Surrogate-model predictions

* Y2C (0001) (R-3m)/CuInS2 (101) (I-42d): ML-predicted r²SCAN+rVV10 (remark: this method failed a lab check: work of separation) work of separation 2.62 J m-2
* Ba2Nb5O9 (001) (P4/mmm)/Cr2O3 (0001) (R-3c): ML-predicted r²SCAN+rVV10 (remark: this method failed a lab check: work of separation) work of separation 2.34 J m-2
* CaTiSiO5 (100) (P2_1/c)/Na2HgO2 (001) (I4/mmm): ML-predicted r²SCAN+rVV10 work of separation 0.5 J m-2
* Ta-ended 211 MAX-structured Ta2AlC (0001) with a Ba (110) overlayer: ML-predicted r²SCAN+rVV10 (remark: this method has passed no lab check, and failed one on pairs that react) work of separation 1.93 J m-2